Provenance: each value below was estimated by a machine-learned model emulating the named method, and none was calculated or measured. Some random noise has been added.

The impurity-modified work of separation that estimated r²SCAN assigns to the TiN (001)-on-Zr-terminated SrZrO$_3$ (010) interface carrying an amount of F equivalent to 0.56 ML (remark: not checked against measurements) is 0.9 J m⁻².
Estimated r²SCAN puts the dopant segregation energy for an extra vanadium atom between lattice sites at the interface between NiSi (MnP type) and Ge (001) (remark: an idealized interface) at -2.4 eV.
In this work, the pair binding energy (neutral defects, positive means attraction) for the zinc–zinc complex (Zn_{i}–Zn_{i}) in zinc-blende Si0.5Ge0.5 (an ordered alloy) at the estimated HSE level is 1.21 eV.
Method: estimated r²SCAN; property: solute segregation energy (energy with the dopant at its preferred interface site less that with it in the semiconductor); structure: H at an interstitial site located at the Si (111)/TaCr$_2$ boundary (remark: an idealized interface); value: about -1.4 eV.
The entry for an overlayer of Bi (0001) on Ti$_2$N (111) with O at a dose of 2.3e14 cm^-2 at the buried interface (remark: this method has passed no lab check, and failed one on pairs that react) records the estimated r²SCAN+rVV10 impurity-modified work of separation as 0.7 J m⁻².
With estimated HSE, the pair binding energy for C on the S sublattice with one N atom adsorbed on the sheet as its nearest neighbour in 1L-MoS$_2$ (remark: all defects neutral) is 2.9 eV.
At the estimated r²SCAN level, the interface segregation energy for one Ru atom in an interstitial position at the plane of contact between Ta$_5$Si$_3$ and Si (111) (remark: an idealized interface) is about -2.3 eV.
Turning to interstitial Hf at an interface site in the Ti/SiGe (001) stack (remark: an idealized interface), the estimated r²SCAN segregation energy (negative when the best interface site is more stable than a site inside the semiconductor) amounts to -3.7 eV.
With exchange and correlation described by estimated HSE, the binding energy Eb (positive = bound) for neutral pair from neutral constituents for the B_Ge-Br_Si associate in zinc-blende Si0.5Ge0.5 (ordered mixed crystal) is 1.3 eV.
We report the estimated HSE E<sub>bind</sub> (positive means attraction) for neutral pair from neutral constituents for a vacancy–Zn defect pair (Va<sub>O</sub>–Zn<sub>i</sub>) in tetragonal germania as 1.57 eV.
Modelling Br on N's site next to interstitial Mn in beta-Si3N4 (P63/m) with estimated HSE, one finds that the binding energy (positive if they attract) (between neutral defects) is -0.12 eV.
When the BN2V complex in α-Ge is treated with estimated HSE, the total complex binding energy (summed formation energies of the neutral constituents minus that of the neutral cluster) is 3.25 eV.
